Estimates, from a fitted model

# ML-estimated thermal conductivity [W/(m K)]; ML-estimated volume modulus [gigapascals]; ML-estimated fusion temperature [K]; ML-estimated volume per atom [Å³ per atom]; ML-estimated linear thermal expansion coefficient [ppm/K]
PrAl1.13Si0.87 = 4.00, 84, 1800, 21.6, 11.6
TlPS2 = 1.13, 18.5, 690, 25.1, 20.0
Ba0.85Sr0.15F2 = 3.19, 59, 1500, 19.06, 21.0
SrTl3Ag3Te3S = 0.273, 35.4, 1000, 27.9, 20.3
Ni3Ir = 63, 230, 1800, 11.82, 10.5
MnGe2 = 10.6, 93, 1000, 15.04, 18.3
Tl2SnTe3 = 0.387, 19.4, 810, 33.1, 18.6
Li3Tl7Te5 = 0.54, 21.7, 750, 29.6, 25.2
BaGa2SnO6 = 3.22, 107, 1900, 13.83, 7.8
Ta0.12B5.88As = 42.5, 163, 2300, 9.35, 4.7
SrNb6Bi8S14 = 1.61, 63, 1300, 23.1, 12.2
Cl1.8I0.2O7 = 2.00, 11.3, 240, 14.68, 44.6
SnAu6P4Ag6 = 7.5, 96, 940, 18.06, 16.5
potassium hexachlorotechnetate (K2TcCl6) = 1.00, 17.5, 830, 26.4, 33.1
Tb2Tc2O7 = 3.27, 185, 2100, 12.15, 7.8
CuCr1.67Sn0.33S4 = 1.81, 90, 1400, 17.57, 10.1
Bi6MoO12 = 0.97, 64, 1200, 15.60, 13.4
F-43m Zr1.12Ir0.98Ge0.18Sb0.72 = 5.01, 167, 2100, 19.64, 7.4
Mg2O = 59, 85, 1700, 12.89, 18.2
P3m1 KYMo3O8 = 5.0, 144, 1700, 12.46, 9.5
CsTl2I3 = 0.282, 12.3, 680, 43.5, 36.6
P4/nmm NdSbPO = 6.8, 72, 1500, 21.0, 12.7
BiErYbLaGe4O14 = 2.44, 122, 1800, 13.83, 4.9
ordered Rb0.5Li0.5I = 0.75, 13.3, 750, 38.3, 46.0